Output of a DFT surrogate for known or invented materials

K in Mo at 550 K was studied in ML-r²SCAN, where its ΔG_seg at grain boundaries equals -2.29 eV. Within ML-r²SCAN, Al with S in solid solution (400 K) is found to have a ΔG_seg at grain boundaries of -1.10 eV. Within ML-r²SCAN, Ru in Ni at 650 K is found to have a ΔG_seg at grain boundaries of -0.23 eV. iron in hexagonal close-packed cobalt at 750 K was studied in ML-r²SCAN, where its ΔG_seg at grain boundaries equals -0.13 eV. Within ML-r²SCAN, O in Ta at 700 K is found to have a ΔG_seg at grain boundaries of -1.35 eV. Au with S in solid solution (450 K) was studied in ML-r²SCAN, where its ΔG_seg at grain boundaries equals -0.71 eV. Within ML-r²SCAN, Be in Cu at 500 K is found to have a ΔG_seg at grain boundaries of -0.41 eV. Within ML-r²SCAN, Ru with Ca in solid solution (600 K) is found to have a ΔG_seg at grain boundaries of -1.16 eV. Au with Ti in solid solution (400 K) was studied in ML-r²SCAN, where its ΔG_seg at grain boundaries equals -0.15 eV. Within ML-r²SCAN, Al with Mn in solid solution (500 K) is found to have a ΔG_seg at grain boundaries of -0.10 eV. Within ML-r²SCAN, Mn in Ni at 550 K is found to have a ΔG_seg at grain boundaries of -0.21 eV. Within ML-r²SCAN, Ta with V in solid solution (650 K) is found to have a ΔG_seg at grain boundaries of -0.35 eV.